Estimates from a network trained on simulations for real and hypothetical materials (not first-principles results)

Q: What does ML-r2SCAN, quasi-harmonic to first order give for monoclinic NiAl$_{4}$O$_{7}$ (space group C2/c, monoclinic)?
A: The r2SCAN-calculated average linear thermal expansivity at room temperature is 2.9 ppm/K.

Task: estimate the ML-r2SCAN, quasi-harmonic to first order result for rhombohedral Sr$_{3}$As$_{4}$O$_{12}$I$_{2}$ (space group R-3, rhombohedral).
Answer: r2SCAN-calculated average linear thermal expansivity at room temperature 14.8 ppm/K

Q: What does ML-r2SCAN, quasi-harmonic to first order give for V3TcB4 (space group Pmm2)?
A: The r2SCAN-calculated average linear thermal expansivity at room temperature is 5.6 ppm/K.

Q: What does ML-r2SCAN, quasi-harmonic to first order give for tetragonal Ti$_{8}$SeO$_{3}$ (space group P-4m2, tetragonal)?
A: The r2SCAN-calculated average linear thermal expansivity at room temperature is 8.1 ppm/K.

Q: What does ML-r2SCAN, quasi-harmonic to first order give for Y3CBi (space group Pm-3m)?
A: The r2SCAN-calculated average linear thermal expansivity at room temperature is 11.0 ppm/K.

Q: What does ML-r2SCAN give for tetragonal MgBeSn$_{2}$P$_{4}$ (space group I-42d, tetragonal)?
A: The mean linear CTE at room temperature is 5.1 ppm/K.

Q: What does ML-r2SCAN, quasi-harmonic to first order give for RuCu (space group R-3m)?
A: The r2SCAN-calculated average linear thermal expansivity at room temperature is 10.5 ppm/K.

Task: estimate the ML-r2SCAN result for monoclinic TaNb$_{2}$N$_{5}$ (space group C2/m, monoclinic).
Answer: mean linear CTE at room temperature 4.4 ppm/K

Task: estimate the ML-r2SCAN, quasi-harmonic to first order result for AlIr2 (space group P-3m1).
Answer: r2SCAN-calculated average linear thermal expansivity at room temperature 7.3 ppm/K

Q: What does ML-r2SCAN, quasi-harmonic to first order give for cubic RaO (space group F-43m, cubic)?
A: The r2SCAN-calculated average linear thermal expansivity at room temperature is 5.2 ppm/K.

Q: What does ML-r2SCAN give for orthorhombic La$_{3}$AgSn$_{6}$Rh$_{2}$ (space group Cmcm, orthorhombic)?
A: The mean linear CTE at room temperature is 12.5 ppm/K.

Q: What does ML-r2SCAN, quasi-harmonic to first order give for tetragonal CeNiGe$_{3}$ (space group I4mm, tetragonal)?
A: The r2SCAN-calculated average linear thermal expansivity at room temperature is 13.1 ppm/K.

Task: estimate the ML-r2SCAN result for monoclinic AgCdGaS$_{3}$ (space group Cm, monoclinic).
Answer: mean linear CTE at room temperature 5.5 ppm/K

Task: estimate the ML-r2SCAN+rVV10, quasi-harmonic to first order result for triclinic Cu$_{5}$Si$_{7}$ (space group P-1, triclinic).
Answer: r2SCAN-calculated average linear thermal expansivity at room temperature 11.2 ppm/K

Q: What does ML-r2SCAN+U give for Mg2NbO4 (space group I41/amd)?
A: The mean linear CTE at room temperature is 6.1 ppm/K.

Q: What does ML-r2SCAN, quasi-harmonic to first order give for monoclinic GeV$_{5}$ (space group C2, monoclinic)?
A: The r2SCAN-calculated average linear thermal expansivity at room temperature is 8.1 ppm/K.

Q: What does ML-r2SCAN give for MgTiFe3SnPt14 (space group P2/m)?
A: The mean linear CTE at room temperature is 9.9 ppm/K.

Q: What does ML-r2SCAN give for orthorhombic CoSnGe (space group Cmce, orthorhombic)?
A: The mean linear CTE at room temperature is 14.2 ppm/K.

Q: What does ML-r2SCAN+rVV10, quasi-harmonic to first order give for monoclinic C$_{12}$H$_{16}$Te$_{2}$ (space group P2$_{1}$, monoclinic)?
A: The r2SCAN-calculated average linear thermal expansivity at room temperature is 25.9 ppm/K.

Q: What does ML-r2SCAN, quasi-harmonic to first order give for cubic C$_{6}$H$_{13}$O$_{3}$P (space group Pm-3m, cubic)?
A: The r2SCAN-calculated average linear thermal expansivity at room temperature is 25.5 ppm/K.

Q: What does ML-r2SCAN, quasi-harmonic to first order give for Ca6Mg9Ti2O19 (space group C222)?
A: The r2SCAN-calculated average linear thermal expansivity at room temperature is 10.9 ppm/K.

Q: What does ML-r2SCAN, quasi-harmonic to first order give for hexagonal MgBe$_{3}$GeCo$_{3}$P$_{3}$O$_{18}$ (space group P-6c2, hexagonal)?
A: The r2SCAN-calculated average linear thermal expansivity at room temperature is 3.1 ppm/K.

Task: estimate the ML-r2SCAN result for tetragonal Ti$_{2}$Al (space group I4/mmm, tetragonal).
Answer: mean linear CTE at room temperature 8.6 ppm/K

Task: estimate the ML-r2SCAN, quasi-harmonic to first order result for orthorhombic Ti$_{3}$S (space group Cmcm, orthorhombic).
Answer: r2SCAN-calculated average linear thermal expansivity at room temperature 8.7 ppm/K

Task: estimate the ML-r2SCAN, quasi-harmonic to first order result for Zr8Ta8GeAs7Au8 (space group C2/m).
Answer: r2SCAN-calculated average linear thermal expansivity at room temperature 8.7 ppm/K

Q: What does ML-r2SCAN give for orthorhombic BaPbTa$_{2}$O$_{7}$ (space group Pmn2$_{1}$, orthorhombic)?
A: The mean linear CTE at room temperature is 7.7 ppm/K.

Q: What does ML-r2SCAN give for NiAl2O(BO3)2 (space group R-3c)?
A: The mean linear CTE at room temperature is 3.9 ppm/K.

Q: What does ML-r2SCAN, quasi-harmonic to first order give for rhombohedral Ta$_{2}$B$_{2}$N (space group R-3m, rhombohedral)?
A: The r2SCAN-calculated average linear thermal expansivity at room temperature is 5.8 ppm/K.

Task: estimate the ML-r2SCAN, quasi-harmonic to first order result for hexagonal PtCo (space group P6$_{3}$/mmc, hexagonal).
Answer: r2SCAN-calculated average linear thermal expansivity at room temperature 11.6 ppm/K

Task: estimate the ML-r2SCAN, quasi-harmonic to first order result for orthorhombic Zr$_{6}$IrC$_{4}$ (space group Cmcm, orthorhombic).
Answer: r2SCAN-calculated average linear thermal expansivity at room temperature 5.9 ppm/K

Task: estimate the ML-r2SCAN result for hexagonal ScTe (space group P6$_{3}$/mmc, hexagonal).
Answer: mean linear CTE at room temperature 13.4 ppm/K

Q: What does ML-r2SCAN give for Ga3ScP4 (space group I-42m)?
A: The mean linear CTE at room temperature is 4.6 ppm/K.